Output of a DFT surrogate for possibly hypothetical materials (not first-principles results)

| crystal | symmetry | system | method | remark | result |
|---|---|---|---|---|---|
| CaMg$_{3}$Si$_{8}$Hg$_{4}$N$_{16}$ | I$\bar{4}$, #82 | - | ML-r²SCANh | without LO-TO splitting | highest phonon wavenumber at q = 0 (without LO–TO splitting) 969 cm⁻¹ |
| Sr$_{x}$Pb$_{1-x}$TiO$_{3}$ (x = 0.5)–PbHf$_{x}$Sn$_{1-x}$O$_{3}$ (x = 0.25) heterointerface on SrTiO$_{3}$(001) | - | - | an ML model of a dielectric-dependent hybrid+SOC | this method failed a lab check | valence band discontinuity ΔE$_{v}$ (positive if higher in Sr$_{0.5}$Pb$_{0.5}$TiO$_{3}$) 0.47 eV |
| Zn$_{8}$Rh$_{15}$Pd$_{6}$ | Fm$\bar{3}$m, #225 | - | ML-DFT-r2SCAN | - | bulk modulus B$_{0}$ 205 GPa |
| BeZnSi$_{2}$As$_{4}$ | I$\bar{4}$, #82 | N on the Si site, at the allowed chemical potentials that minimize its formation energy | ML-r²SCAN with HSE06 band edges | further charges may be stable | defect formation energy E^f for a mid-gap Fermi level 3.79 eV |
| ZnInGeN3 | P3m1 | (20-21) surface | ML-DFT-r2SCAN | - | workfunction 4.96 eV |
| amorphous Si56N36Y8 oxide | - | - | ML-DFT-r2SCAN | a learned potential made the glass | static relative permittivity ε$_{r}$ 5.72 |
| YHfSbO$_{6}$ | P312, #149 | - | ML-DFT-r2SCAN | - | modulus of rigidity 74 GPa |
| Mo3Ti | Fm-3m | (110) surface | ML-DFT-r2SCAN | - | specific surface energy 2.71 J m⁻² |
| Ag5Au4Ga2 | P2/m | - | ML-DFT-r2SCAN | - | E$_{form}$ -0.04 eV/atom |
| Ti3CoB | Pm-3m | (111) surface | ML-DFT-r2SCAN | - | workfunction 4.32 eV |
| Se$_{0.34}$Ta$_{0.27}$Sc$_{0.21}$Ge$_{0.18}$ glass | - | - | ML-r²SCAN with HSE06's shift | a learned potential made the glass; this method failed a lab check | estimated optical band gap (Tauc) 2.26 eV |
| β-Al$_{1.25}$In$_{0.25}$Ga$_{0.5}$O$_{3}$–β-(Al$_{x}$Ga$_{1-x}$)$_{2}$O$_{3}$ (x = 0.375) heterointerface on β-Al$_{0.5}$In$_{0.25}$Ga$_{1.25}$O$_{3}$($\bar{2}$01) | - | - | an ML model of a dielectric-dependent hybrid+SOC | this method failed a lab check | conduction band discontinuity ΔE$_{c}$ (positive if higher in β-Al$_{0.75}$Ga$_{1.25}$O$_{3}$) -0.23 eV |